{"formula": "osmium(0001)–baryte-type barium sulfate (001) interface", "xc": "ML-r2SCAN+rVV10 with HSE06 band edges", "Φ_Bn [eV]": 4.29}